Approximate values: calculated results with some random noise added.

What does approximate r2SCAN give for the 3D migration energy Em (upper bound) of Au migration by the interstitial mechanism in YOF (R-3m, rhombohedral, charge +1)? about 2.93 eV.
Checked the approximate r2SCAN (0 1 0) in-plane migration barrier (upper bound) for Fe diffusing interstitially in polar orthorhombic hafnium oxide (Pca2₁, orthorhombic, charge state 0, unpaired electrons: 2) and got 1.45 eV.
Approximate r2SCAN predicts the (0 1 0) in-plane migration barrier (upper bound) for Cu diffusing interstitially in ordered ferroelectric Hf₀.₅Zr₀.₅O₂ (Pc, monoclinic, charge state +2, unpaired electrons: 1) to be 2.60 eV.
Property: 3D migration energy Em (upper bound); system: H migration by the interstitial mechanism in ZrO2 (P21/c, monoclinic, charge -1); approximate r2SCAN value: 2.47 eV.
Approximate r2SCAN puts the 3D migration energy Em (upper bound) for H diffusing interstitially in rhombohedral lanthanum aluminate (R3̄c, rhombohedral, charge state -1) at about 1.33 eV.
Density functional theory with approximate r2SCAN puts the 3D migration energy Em (upper bound) for Al migration by the vacancy mechanism in GeO2 (P42/mnm, rutile, on Ge's site, paired with a vacancy of Ge, charge -5) (remark: The guest and the vacancy have formal charges of one sign, so they may repel, and be kept together only by the definition) at 2.98 eV.
For Si diffusing interstitially in ordered ferroelectric Hf₀.₅Zr₀.₅O₂ (Pc, monoclinic, charge state +4), we find the approximate r2SCAN (0 1 0) in-plane migration barrier (upper bound) to be 2.44 eV.
Approximate r2SCAN | Hf diffusing interstitially in rutile germanium dioxide (P4₂/mnm, tetragonal, charge state +4) (remark: In r2SCAN a form with the displaced host atom further from the guest, or the host further rearranged, lies up to 0.7 eV below the lowest compact form) | 3D migration energy Em (upper bound) | 1.79 eV
What does approximate r2SCAN give for the (1 1 0) in-plane migration barrier (upper bound) of vacancy-assisted diffusion of substitutional Sc on Ge sites in rutile germanium dioxide (P4₂/mnm, tetragonal, charge state -5) (remark: The guest and the vacancy have formal charges of one sign, so they may repel, and be kept together only by the definition)? about 3.0 eV.
Within approximate r2SCAN, the 3D migration energy Em (upper bound) for Zr diffusing interstitially in 4H-silicon carbide (P6₃mc, hexagonal, charge state +4) comes to about 3.2 eV.
Approximate r2SCAN puts the 3D migration energy Em (upper bound) for Sb diffusing interstitially in rutile tin dioxide (P4₂/mnm, tetragonal, charge state +3) at 2.1 eV.
The approximate r2SCAN 3D migration energy Em (upper bound) for P diffusing interstitially in θ-alumina (C2/m, monoclinic, charge state +5) (remark: r2SCAN's barrier changed by +0.41 eV from the smaller supercell to the larger, so it may not be converged in the cell's size; In r2SCAN a form with the displaced host atom further from the guest, or the host further rearranged, lies up to 0.6 eV below the lowest compact form) is about 3.81 eV.
Method: approximate r2SCAN; property: 3D migration energy Em (upper bound); structure: vacancy-assisted diffusion of substitutional Al on Zr sites in monoclinic zirconia (P2₁/c, monoclinic, charge state -5) (remark: The guest and the vacancy have formal charges of one sign, so they may repel, and be kept together only by the definition); value: 3.4 eV.
The entry for Ru diffusing interstitially in θ-alumina (C2/m, monoclinic, charge state +1, unpaired electrons: 1) records the approximate r2SCAN 3D migration energy Em (upper bound) as about 2.87 eV.
[approximate r2SCAN] The (0 1 0) in-plane migration barrier (upper bound) for In diffusing interstitially in polar orthorhombic hafnium oxide (Pca2₁, orthorhombic, charge state +1) is about 1.8 eV.
The short answer is that the approximate r2SCAN 3D migration energy Em (upper bound) for Cu diffusing interstitially in rutile titanium dioxide (P4₂/mnm, tetragonal, charge state +1) is about 1.11 eV.
The 3D migration energy Em (upper bound) for Ta diffusing interstitially in zircon-type hafnium silicate (I4₁/amd, tetragonal, charge state +5), according to approximate r2SCAN, is about 2.2 eV.
Within the approximate r2SCAN approximation, the 3D migration energy Em (upper bound) for vacancy-assisted diffusion of substitutional Mo on Ni sites in orthorhombic nickel monosilicide (Pnma, orthorhombic) takes the value about 2.2 eV.
